Rough figures, taken from calculations and perturbed at random.

With approximate r2SCAN, the binding energy for Al(Y)^× + V(Y)′ ⇌ (Al(Y)–V(Y))′ (> 0 is attractive) for an Al–vacancy defect pair (Al(Y)–V(Y)) in cubic Y2O3 (No. 206) (remark: the host may rearrange around Al_Y–v_Y(-1)) is about 1.0 eV.
The segregation energy from bulk Si that approximate r2SCAN assigns to substitutional Ga on Ge or Si sites at the Si0.75Ge0.25/Si(001) interface (at a coverage of 0.84 × 10¹⁴ atoms cm⁻²) (remark: the alloy is an ordered stand-in) is -0.11 eV.
As for Si on Hf's site next to Sr on Hf's site in HfZrO4 (Pc, an ordered alloy), the metastable double acceptor level (-/2-) below Ec with approximate HSE06 comes out at about 4.57 eV.
Approximate r2SCAN puts the binding energy for V(Ga)′′′ + V(N)^• ⇌ (V(Ga)–V(N))′′ (> 0 is attractive) for a vacancy of Ga next to a vacancy of N in wurtzite GaN (P63mc) at about 2.4 eV.
The approximate r2SCAN+rVV10 result for the separation work of Pmmn Cu3Sn(001) on Cmcm CrB(111) is 2.5 J/m2.
For 1L-Mg(OH)2/1L-InSe, we find the approximate r2SCAN+rVV10 with HSE06 band edges conduction band offset ΔEc (positive if lower in InSe) to be 3.29 eV.
With exchange and correlation described by approximate HSE06, the binding energy for Si(Ge)^× + Si(Ge)^× ⇌ (Si(Ge)–Si(Ge))^× (> 0 is attractive) for a Si–Si defect pair (Si(Ge)–Si(Ge)) in alpha-quartz GeO2 (No. 152) is 0.12 eV.
Entry for S migration by the interstitial mechanism in SiC (P63mc, 4H, charge +2, unpaired electrons: 2) (remark: The search reached its limit of time before it had tried every likely hop, so a lower path is likelier than usual; In r2SCAN, with 0 unpaired electrons, a form that isn't compact lies up to 1.0 eV below the one that the barrier counts from; In r2SCAN, in the spin of this record, a form with the displaced host atom further from the guest, or the host further rearranged, lies up to 0.4 eV below the lowest compact form; If the spin changes on the way, to 0 unpaired electrons, the barrier in r2SCAN could be as low as 2.37 eV; If the spin changes on the way, to 0 unpaired electrons, the barrier in HSE06 could be as low as 2.30 eV): approximate r2SCAN Em in the (0 0 1) plane = 2.8 eV.
